Machine-learning estimates for real and hypothetical materials (not simulated directly)

crystal & space group & system & theory & remark & result \\
\hline
Zr$_4$ZnCoGe$_4$Rh$_5$ & P$\bar{4}$m2, #115 & - & ML-r2SCAN meta-GGA & - & CIELAB lightness 75.1 \\
C$_8$H$_{12}$N$_2$MoO$_4$S$_2$ & P2$_1$, #4 & - & ML-HSE06 hybrid DFT & - & predicted direct band gap 3.15 eV \\
CdIn2Bi2Te3O4 & C2/c & at 300 K & ML-r2SCAN+rVV10 & - & C$_V$/V 1.68 MJ/(m³ K) \\
ScAlAs & Cmcm, #63 & - & ML-r2SCAN meta-GGA & - & N(E$_F$) 0.318 per eV per atom \\
Mg$_4$AgIn & Cmmm, #65 & - & ML-r2SCAN meta-GGA & - & mean imaginary dielectric constant ε₂ due to interband transitions at wavelengths of 800 to 2500 nm 47.6 \\
La2Mg4Fe4PdRh & Pmma & - & ML-r2SCAN meta-GGA & - & reflectance (λ = 450 nm) 53.1 % \\
In$_3$Ni$_2$PtO$_8$ & Pmn2$_1$, #31 & - & ML-r2SCAN+U & - & frequency of the highest longitudinal optical (LO) mode at the Γ point 646 1/cm \\
Ba$_2$SrSn$_2$Sb$_4$ & C2/m, #12 & - & ML-r2SCAN+rVV10 & - & reflectance (λ = 450 nm) 45.6 % \\
H16C18BrNO & P-1 & - & ML-r2SCAN+SOC & - & coefficient α of the linear-in-k spin splitting in the conduction band 0.0000 eV Å \\
SrZn3In3Cu & Pmmm & - & ML-r2SCAN meta-GGA & - & reflectance (λ = 450 nm) 70.8 % \\
KErGe & Pnma, #62 & - & ML-r2SCAN meta-GGA & - & calculated density 4.88 g/cm3 \\
SrCu$_2$Ga$_3$ & P6/mmm, #191 & - & ML-r2SCAN meta-GGA & - & K/G 1.63 \\
Na3F8 & P21/c & - & ML-r2SCAN meta-GGA & - & c$_v$ at 298 K 1.07 kJ/(kg K) \\
yttrium niobate (YNbO$_4$) & Cmc2$_1$, #36 & - & ML-r2SCAN meta-GGA & - & polaron mass for electrons 6.1 m_e \\
Na2UPa7Cu6O24 & P3m1 & - & ML-r2SCAN meta-GGA & - & FM stabilisation energy against the most favourable competing order 0 meV per magnetic atom \\
Ba$_3$Sr$_{18}$Bi$_3$O$_{46}$ & I$\bar{4}$m2, #119 & - & ML-r2SCAN meta-GGA & - & absorption cross section per unit volume of a small sphere in water from 700 to 1350 nm 4.22 μm²/μm³ \\
Pnma SrZrO3(101) on P42/mnm SnO2(100), fit 2 & - & - & ML-r2SCAN+rVV10 & - & potential step due to the interface dipole -2.04 eV \\
Al0.75Ga0.25As/AlAs0.5P0.5 on GaAs(001) & - & - & ML-HSE06+SOC & - & predicted bandgap of AlAs$_{0.5}$P$_{0.5}$ 1.91 eV \\
La2AgGa3 & Cm & - & ML-r2SCAN meta-GGA & - & best-axis ρλ 30.2 ×10⁻¹⁶ Ω m² \\
Nb5MoSnTe & Pmm2 & - & ML-r2SCAN meta-GGA & - & lowest plasmon excitation energy 20.4 eV \\
K$_3$CeY$_2$Se$_6$ & C2/m, #12 & - & ML-r2SCAN+rVV10 & - & electron DOS mass m$_{de}$ 2.09 m_e \\
CsTlCl$_4$ & Cm, #8 & - & ML-r2SCAN+rVV10 and r2SCAN & - & largest thickness-shear coupling k² 4.2 % \\
ZnCrTiSe3S & P41 & - & ML-r2SCAN+rVV10 & - & worst-axis ρ$_{0λ}$ 347 ×10⁻¹⁶ Ω m² \\
RbMgBr$_3$ & P6$_3$/mmc, #194 & - & ML-r2SCAN+U+rVV10 & - & κ$_{ph}$,min 0.321 W/m-K \\
Na$_4$MnTeO$_6$ & C2, #5 & T = 300 K & ML-r2SCAN+U & - & percentage of lattice thermal conductivity from wave-like tunnelling 8.3 \\
Cu3Ga2VO6 & C2/m & - & ML-r2SCAN+U & - & K/G 2.75 \\
Li$_2$Mn$_3$TiO$_8$ & C2/m, #12 & - & ML-r2SCAN+U & - & T$_{MF}$ 116 K \\
ZrTe$_3$O$_8$ & Ia$\bar{3}$, #206 & Sb substitutional on Te (Sb$_{Te}$) & ML-DD-RSH-CAM & further charges may be stable & trap depth E$_c$ − E$_t$ (0/-) 3.68 eV \\
VFe$_2$Ir$_6$ & C2/m, #12 & - & ML-r2SCAN meta-GGA & - & minimum Drude plasma frequency over polarization directions 3.04 eV \\
K2SrTlBiBr10 & P-1 & - & ML-r2SCAN+rVV10 & - & DOS effective mass m*$_{DOS}$ (holes) 6.6 m_e \\
In$_2$SiSnTe$_3$Se$_3$ & P2/m, #10 & - & ML-DD-r2SCANH with spin-orbit coupling & - & difference between the lowest direct and fundamental band gaps (E$_{dir}$ − E$_g$) in DD-r2SCANH 0.198 eV \\
Sc21VIn7C8 & F-43m & - & ML-r2SCAN meta-GGA & - & ε″ (interband, 0.5 eV) 23.5 \\